Output of a DFT surrogate for known or invented materials.

ML-r²SCAN+rVV10 with HSE06 band edges run on face-centered cubic Rh(100) contact to monoclinic Al2O3(100) (remark: this method failed a lab check) finished: Schottky barrier to the conduction band = 2.70 eV
ML-r²SCAN+rVV10 with HSE06 band edges run on tetragonal Hf3Si2(111) contact to NaCl-type NaI(100) (remark: this method failed a lab check) finished: Schottky barrier to the conduction band = 1.01 eV
ML-r²SCAN+rVV10 with HSE06 band edges run on hexagonal TaB2(0001) contact to orthorhombic BaMgF4(010) (remark: this method failed a lab check) finished: Schottky barrier to the conduction band = 2.54 eV
ML-r²SCAN+rVV10 with HSE06 band edges run on Pmmn CuTe(001) on P21/c ZrO2(111) (remark: this method failed a lab check) finished: Schottky barrier to the conduction band = 2.32 eV
ML-r²SCAN+rVV10 with HSE06 band edges run on cubic ZrMo2(110) contact to monoclinic La2SiO5(100) (remark: this method failed a lab check) finished: Schottky barrier to the conduction band = 1.74 eV
ML-r²SCAN+rVV10 with HSE06 band edges run on orthorhombic Ag3Sn(001) contact to cubic YN(100) (remark: this method failed a lab check) finished: Schottky barrier to the conduction band = -0.09 eV
ML-r²SCAN+rVV10 with HSE06 band edges run on B2 NdCd(110) contact to orthorhombic P(010) (remark: this method failed a lab check; 4f levels left out) finished: Schottky barrier to the conduction band = 0.20 eV
ML-r²SCAN+rVV10 with HSE06 band edges run on orthorhombic Ni3B(011) contact to hexagonal YCuO2(11-20) (remark: this method failed a lab check) finished: Schottky barrier to the conduction band = 2.15 eV
ML-r²SCAN+rVV10 with HSE06 band edges run on hexagonal C(0001) contact to orthorhombic BaCO3(100) (remark: this method failed a lab check) finished: Schottky barrier to the conduction band = 4.00 eV
ML-r²SCAN+rVV10 with HSE06 band edges run on tetragonal NbP(001) contact to rhombohedral AgInO2(0001) (remark: this method failed a lab check) finished: Schottky barrier to the conduction band = -0.24 eV
ML-r²SCAN+rVV10 with HSE06 band edges run on cubic TiN(100) contact to tetragonal PdSe(001) (remark: this method failed a lab check) finished: Schottky barrier to the conduction band = 0.18 eV
ML-r²SCAN+rVV10 with HSE06 band edges run on B2 PrCd(110) contact to monoclinic AlGa3N4(010) [wurtzite (11-20)] (remark: this method failed a lab check; 4f levels left out) finished: Schottky barrier to the conduction band = 1.49 eV
ML-r²SCAN+rVV10 with HSE06 band edges run on tetragonal Nb5Se4(110) contact to monoclinic ZnSiO3(010) (remark: this method failed a lab check) finished: Schottky barrier to the conduction band = 1.40 eV
ML-r²SCAN+rVV10 with HSE06 band edges run on tetragonal Mo2N(001) contact to matlockite-type BaHCl(001) (remark: this method failed a lab check) finished: Schottky barrier to the conduction band = 1.10 eV
ML-r²SCAN+rVV10 with HSE06 band edges run on face-centered cubic Rh(111) contact to monoclinic MgMoO4(110) (remark: this method failed a lab check) finished: Schottky barrier to the conduction band = 1.42 eV
ML-r²SCAN+rVV10 with HSE06 band edges run on hexagonal WN(10-10) contact to cubic Ca3BiN(110) (remark: this method failed a lab check) finished: Schottky barrier to the conduction band = 1.16 eV
ML-r²SCAN+rVV10 with HSE06 band edges run on P63/mmc Re(10-10) on Fm-3m NaBr(100) (remark: this method failed a lab check) finished: Schottky barrier to the conduction band = 1.72 eV
ML-r²SCAN+rVV10 with HSE06 band edges run on hexagonal YGa2(11-20) contact to cubic GeTe(111) (remark: this method failed a lab check) finished: Schottky barrier to the conduction band = 0.25 eV
ML-r²SCAN+rVV10 with HSE06 band edges run on orthorhombic BiTi8O7(010) contact to antiferroelectric PbZrO3(100) (remark: this method failed a lab check) finished: Schottky barrier to the conduction band = 1.34 eV
ML-r²SCAN+rVV10 with HSE06 band edges run on P6/mmm YSi2(11-20) on P-3m1 Ge2Sb2Te5(0001) (remark: this method failed a lab check) finished: Schottky barrier to the conduction band = -0.15 eV
ML-r²SCAN+rVV10 with HSE06 band edges run on Cmmm Ta5B6(010) on R-3 ZnSnF6(01-12) (remark: this method failed a lab check) finished: Schottky barrier to the conduction band = 0.71 eV
ML-r²SCAN+rVV10 with HSE06 band edges run on orthorhombic Hf3AlN(021) contact to rhombohedral RbErS2(0001) (remark: this method failed a lab check; 4f levels left out) finished: Schottky barrier to the conduction band = 2.99 eV
ML-r²SCAN+rVV10 with HSE06 band edges run on fcc Ni(100) contact to orthorhombic AlInN2(110) [wurtzite (10-10)] (remark: this method failed a lab check) finished: Schottky barrier to the conduction band = 0.62 eV
ML-r²SCAN+rVV10 with HSE06 band edges run on tetragonal CuAl2(211) contact to trigonal Mg3Sb2(10-11) (remark: this method failed a lab check) finished: Schottky barrier to the conduction band = 0.14 eV
ML-r²SCAN+rVV10 with HSE06 band edges run on face-centered cubic Au(110) contact to cubic CaO(100) (remark: this method failed a lab check) finished: Schottky barrier to the conduction band = 3.05 eV
ML-r²SCAN+rVV10 with HSE06 band edges run on Fd-3m LaMg2(100) on P-62m CaP(10-10) (remark: this method failed a lab check) finished: Schottky barrier to the conduction band = 0.17 eV
ML-r²SCAN+rVV10 with HSE06 band edges run on Fm-3m Ir(110) on Pm-3m SrTiO3(100) (remark: this method failed a lab check) finished: Schottky barrier to the conduction band = 0.65 eV
ML-r²SCAN+rVV10 with HSE06 band edges run on CsCl-type VTc(100) contact to rhombohedral Al2O3(01-12) (remark: this method failed a lab check) finished: Schottky barrier to the conduction band = 3.53 eV
ML-r²SCAN+rVV10 with HSE06 band edges run on face-centered cubic Al(100) contact to trirutile-type Bi2MgO6(100) (remark: this method failed a lab check) finished: Schottky barrier to the conduction band = -1.02 eV
ML-r²SCAN+rVV10 with HSE06 band edges run on β-Co(111) contact to TiO2(100) [P42/mnm] (remark: this method failed a lab check) finished: Schottky barrier to the conduction band = 0.57 eV
ML-r²SCAN+rVV10 with HSE06 band edges run on Pmmn TaNi3(010) on Pnnm OsAs2(101) (remark: this method failed a lab check) finished: Schottky barrier to the conduction band = 0.63 eV
ML-r²SCAN+rVV10 with HSE06 band edges run on tetragonal TiAl3(001) contact to rhombohedral InF3(0001) (remark: this method failed a lab check) finished: Schottky barrier to the conduction band = 0.25 eV